{"compound": "AlK₅O₄", "space_group": "P2₁/c", "method": "ML-DFT-r2SCAN", "optical dielectric constant calculated with r2SCAN": 2.62}
{"compound": "Zr₅CaBa₄O₁₅", "space_group": "P4/mmm", "system": "(110) surface plane", "method": "ML-DFT-r2SCAN", "surface energy σ [J/m²]": 1.23}
{"compound": "RuAl (110) contact to monolayer PbI₂", "method": "ML-r2SCAN+rVV10", "unrelaxed work of adhesion [J/m²]": 1.23}
{"compound": "CuDyS₂", "space_group": "Pnma", "method": "ML-DFT-HSE06", "remark": "4f levels left out", "estimated E_gap [eV]": 2.63}
{"compound": "Sr₇GeN₆", "space_group": "Pbcn", "system": "Rh on the Ge site", "method": "ML-r2SCAN with HSE06 band edges", "remark": "further charges may be stable", "transition level ε(0/-) measured from the VBM [eV]": 1.82}
{"compound": "PtRe₂CuTi₆", "space_group": "Cmcm", "method": "ML-DFT-r2SCAN", "ΔHf [eV/atom]": -0.48}
{"compound": "Pd₃Sc₉Sr", "space_group": "C2/m", "method": "ML-DFT-r2SCAN", "plasma frequency [eV]": 1.62}
{"compound": "Al₂Ba₃P₄", "space_group": "C2/c", "method": "ML-r2SCAN+rVV10", "remark": "without LO-TO splitting", "ω_max(Γ) [cm^-1]": 412}
{"compound": "WScN₃", "space_group": "R-3", "method": "ML-DFT-r2SCAN", "optical permittivity ε_opt": 10.4}
{"compound": "BaGe₂O₅", "space_group": "C2/c", "system": "(110) surface plane, from the bulk band edges", "method": "ML-DFT-HSE06", "ionization energy [eV]": 8.06}
{"compound": "amorphous As-Se-Ge-Sb (22 at.% Se, 21 at.% Ge and 18 at.% Sb, balance As)", "method": "ML-r2SCAN+rVV10", "remark": "a learned potential made the glass", "density [g/cm³]": 5.10}
{"compound": "orthorhombic perovskite CoYO₃", "system": "neutral vacancy on the O sublattice, O-rich conditions", "method": "ML-r2SCAN+U", "formation energy E_f [eV]": 3.86}
{"compound": "CrK₂As₂", "space_group": "Ibam", "system": "(010) surface plane", "method": "ML-RPBE", "HCOO adsorption energy (RPBE) [eV]": -1.63}
{"compound": "WTi₃N₄", "space_group": "Cmmm", "method": "ML-DFT-r2SCAN", "G [GPa]": 175}
{"compound": "Sr-terminated SrZrO₃ (101) (orthorhombic perovskite type) covered by CuAu (101)", "method": "ML-r2SCAN+rVV10 with HSE06 band edges", "barrier height ΦBn [eV]": 2.33}
{"compound": "LiGaO₂ (100) (β-NaFeO2 type) covered by Ta (110)", "method": "ML-r2SCAN+rVV10 with HSE06 band edges", "barrier height ΦBn [eV]": 0.93}